At the ML-DFT (r2SCAN) level, O3 Zn1 Zr1 [R-3c] (remark: without LO-TO splitting) shows a top optical phonon of 753 cm⁻¹.
At the ML-DFT (r2SCAN) level, Mo1 Na6 Np1 O11 Te1 [I-4] (remark: without LO-TO splitting) shows a top optical phonon of 768 cm⁻¹.